# ML estimates for materials that may not exist

ML-r²SCAN gives GaAg2Ca [Fm-3m] a phonon-limited resistivity at 300 K of 26.1 μΩ cm.

ML-PBEsol + SOC predicts that Nb3B [Pm-3n] has a phonon-limited resistivity at 300 K of 67 μΩ cm.

ML-r²SCAN predicts that Ti<sub>2</sub>Al<sub>3</sub>Ga<sub>3</sub>Ir<sub>2</sub> [P2<sub>1</sub>] has a phonon-limited resistivity at 300 K of 85 μΩ cm.

ML-r²SCAN gives AgZn2Al [R-3m] a phonon-limited resistivity at 300 K of 7.0 μΩ cm.

ML-r²SCAN gives La2PdIn [Fm-3m] a phonon-limited resistivity at 300 K of 73 μΩ cm.

ML-r²SCAN gives MnHf4N5 [I4/m] a phonon-limited resistivity at 300 K of 36.4 μΩ cm.

ML-r²SCAN predicts that Zn<sub>7</sub>Ti [Fm-3m] has a phonon-limited resistivity at 300 K of 19.3 μΩ cm.

ML-PBEsol gives HfC [P-6m2] a phonon-limited resistivity at 300 K of 18.7 μΩ cm.

ML-r²SCAN predicts that Ti<sub>5</sub>Tl [Cmcm] has a phonon-limited resistivity at 300 K of 117 μΩ cm.

ML-r²SCAN gives Ag5Zn4Sn [Pmn21] a phonon-limited resistivity at 300 K of 12.6 μΩ cm.

ML-PBEsol gives EuHf [P4/mmm] a phonon-limited resistivity at 300 K of 47 μΩ cm.

ML-r²SCAN predicts that CaCoGa2Ag4 [P4/mmm] has a phonon-limited resistivity at 300 K of 21.5 μΩ cm.

ML-r²SCAN gives LaRh<sub>2</sub> [P6/mmm] a phonon-limited resistivity at 300 K of 30.4 μΩ cm.

ML-r²SCAN predicts that SrLaInGa<sub>2</sub>Pd<sub>2</sub>Rh [P6<sub>3</sub>mc] has a phonon-limited resistivity at 300 K of 30.8 μΩ cm.

ML-PBEsol gives FeCu3RuPt3 [Pm-3m] a phonon-limited resistivity at 300 K of 13.2 μΩ cm.

ML-r²SCAN gives Ti<sub>2</sub>Mn<sub>2</sub>Cu<sub>3</sub>S<sub>8</sub> [R3m] a phonon-limited resistivity at 300 K of 131 μΩ cm.